Estimates, from a fitted model

# ML-estimated lattice constant c [angstroms]; ML-estimated enthalpy of formation [eV/atom]; ML-estimated melting point [K]
trigonal Na₂PdN₂ (P-3m1) | 6.89, -0.16, 968
hexagonal RbSrBr₃ (P6₃/mmc) | 10.17, -2.32, 951
tetragonal EuSnAs (P4/nmm) | 8.43, -0.94, 1379
hexagonal Cs₂Te₀.₄W₃Se₀.₆O₁₂ (P6₃) | 11.99, -2.07, 1060
tetragonal MgPrErO₄ (I4/mmm) | 14.08, -3.59, 2189
trigonal LaZn₂Sb₂ (P-3m1) | 7.92, -0.63, 1264
hexagonal LuGeSn (P6₃mc) | 8.99, -0.62, 1383
hexagonal Y₆PdSe₂ (P-62m) | 4.923, -1.14, 1699
Sr2Ni (R-3m) | 21.76, -0.05, 858
tetragonal Pr₃Co₂B₂N₃ (I4/mmm) | 13.97, -1.11, 1823
Zn3Ga3P5 (R-3c) | 14.78, -0.41, 1317
tetragonal DyMn₂Ge₂ (I4/mmm) | 10.86, -0.55, 1564
Ti5Pt0.4Sb2.6 (I4/mcm) | 5.44, -0.67, 1916
tetragonal BaLa₂CoO₅ (I4/mcm) | 9.91, -3.03, 2042
hexagonal Tl₃Dy₂Br₉ (P6₃/mmc) | 12.15, -1.61, 822
hexagonal Zn₁.₆₈₅In₂.₂₁Te₂S₃ (P6₃mc) | 17.44, -0.68, 1180
Ca2GaAu2 (P4/mbm) | 5.25, -0.68, 1165
trigonal AlBiWO₆ (P312) | 5.85, -2.29, 1469
tetragonal ZrAg₂Sn (I4/mmm) | 7.90, -0.31, 1375
tetragonal Y₂CdNi₁.₆₅₃₃Rh₀.₀₁₆₇ (P4/mbm) | 3.915, -0.41, 1209
tetragonal Mn₀.₈Co₀.₂Sb₂S₄ (P4₂/mbc) | 11.80, -0.47, 881
hexagonal AuB (P-6m2) | 6.04, 0.18, 1261
rhombohedral KYbO₂ (R-3m) | 18.41, -3.01, 2077
hexagonal B₄Co₅ (P6₃/mmc) | 6.71, -0.30, 1623
hexagonal Ti₂SbC (P6₃/mmc) | 13.04, -0.82, 2120
hexagonal Co₀.₈₅Fe₀.₁₅ (P6₃/mmc) | 5.57, -0.04, 1651
tetragonal LaNi₂Sb₂ (P4/nmm) | 10.01, -0.74, 1642
rhombohedral Lu₇CoBr₁₂ (R-3) | 13.95, -1.71, 1118
tetragonal LaRuFIr (P4/nmm) | 11.29, -1.58, 1738
tetragonal EuGd₂IO₄ (P4/mmm) | 11.18, -3.36, 2100
tetragonal KEuTe₂ (I4/mcm) | 16.11, -1.53, 1281
Dy2Mn3Ag9Sb7 (P-6) | 5.18, -0.28, 1096